| Compound | Space group | Case | Theory | Remark | Result |
|---|---|---|---|---|---|
| Pa-3 CuS2(100) on Fm-3m TbN(100) | - | - | ML-r2SCAN+rVV10 with HSE06 band edges | this method failed a lab check; 4f levels left out | n-type barrier height 0.55 eV |
| KNaBeF4 | P21/m | - | ML-r2SCAN | - | shear modulus 18.3 GPa |
| Pt(100)/YScO3(001) interface | - | - | ML-r2SCAN+rVV10 with HSE06 band edges | this method failed a lab check | n-type barrier height 3.83 eV |
| Al-ended Ta2AlC(0001) with a CuAu(101) overlayer | - | - | ML-r2SCAN+rVV10 | this method failed a lab check | ideal work of separation (W_sep) 3.29 J m-2 |
| C5H4CuN3O | Pnma | - | ML-r2SCAN+rVV10 | - | m_e* 4.0 m_0 |
| P4/nmm WO3(001) on P4/nmm ThOS(001), fit 2 | - | - | ML-r2SCAN+rVV10 | this method failed a lab check | separation work 0.59 J m-2 |
| Rh2Si/α-Ga2O3(11-20) Schottky contact | - | - | ML-r2SCAN | - | interface energy 0.96 J m-2 |
| As2 Co7 K7 Se24 U7 | Cc, monoclinic | (13-3) facet, from the bulk band edges | ML-r2SCAN | - | ionization potential 4.50 eV |